According to ML-r2SCAN on a learned potential's paths, Ba migration by the interstitial mechanism in BaSnSi3O9 in P-6c2 (charge: 2, path: the easiest) has a migration energy of 2.81 eV.